Machine-learning estimates, not calculations

Crystal, Theory, Separation work [J m-2]
fcc Co(100)/trigonal Ta2C(0001) junction, ML-estimated r2SCAN+rVV10, 5.3